Machine-learning estimates for possibly hypothetical materials (not calculations).

[ML-HSE] aluminum trifluoride (R-3c), v_Al center (remark: further charges may be stable): transition level above valence band (0/-1) = 2.98 eV
[ML-HSE] AuTlO2 (P21/c), v_O center (remark: further charges may be stable): transition level above valence band (0/-1) = 1.44 eV
[ML-r2SCAN with HSE06 band edges] Ga2ZnGeN4 (I-42m), C_N center (remark: further charges may be stable): transition level above valence band (0/-1) = 1.39 eV
[ML-HSE] ordered HgGeAs0.5P1.5 (C2), N_As center (remark: further charges may be stable): transition level above valence band (0/-1) = 0.54 eV
[ML-DD-RSH-CAM] Y2SrSi3O10 (P-1), Y_Sr center (remark: further charges may be stable): transition level above valence band (0/-1) = 8.00 eV
[ML-r2SCAN with HSE06 band edges] RaSmLuAg2O5 (Pc), Ag vacancy (remark: further charges may be stable; 4f levels left out): transition level above valence band (0/-1) = 0.47 eV
[ML-HSE] Zn3BeTe4 (P-43m), Li on Be's site (remark: further charges may be stable): transition level above valence band (0/-1) = 0.08 eV
[ML-HSE] MgTe (P63/mmc), N on Te's site (remark: further charges may be stable): transition level above valence band (0/-1) = 0.12 eV
[ML-r2SCAN with HSE06 band edges] Ba2ZnGe2O7 (P-421m), Al on Ge's site (remark: further charges may be stable): transition level above valence band (0/-1) = 1.50 eV
[ML-HSE] Ba3Te2O9 (P63/mmc), F_Te center (remark: further charges may be stable): transition level above valence band (0/-1) = 1.92 eV
[ML-HSE] copper(I) aluminate (R-3m), N_O center (remark: further charges may be stable): transition level above valence band (0/-1) = 0.68 eV
[ML-r2SCAN+rVV10 with HSE06 band edges] ZrNBr (R-3m), O on Br's site (remark: further charges may be stable): transition level above valence band (0/-1) = 0.16 eV
[ML-r2SCAN with HSE06 band edges] Mg3BN3 (P63/mmc), C on N's site (remark: further charges may be stable): transition level above valence band (0/-1) = 1.09 eV
[ML-r2SCAN+rVV10 with HSE06 band edges] ordered CdSn0.5Si0.5As2 (I-4), Li_Cd center (remark: further charges may be stable): transition level above valence band (0/-1) = 0.02 eV
[ML-r2SCAN+rVV10 with HSE06 band edges] SnAg2TeS2 (Imm2), Te_Sn center (remark: further charges may be stable): transition level above valence band (0/-1) = 0.80 eV
[ML-r2SCAN with HSE06 band edges] K4Ru(NO2)6 (R-3), N on K's site (remark: further charges may be stable): transition level above valence band (0/-1) = 2.97 eV